Rough figures, taken from calculations and perturbed at random

m-hafnium dioxide, complex of S on the O site and Zr on the Hf site (S_O–Zr_Hf) / approximate HSE (remark: S_O–Zr_Hf(+6) has rearranged away from the named sites; S_O–Zr_Hf(+6) may not be converged; S_O(+8) may not be converged) / binding energy (positive if they attract) (Fermi level at the host's own trapped hole's level) -0.85 eV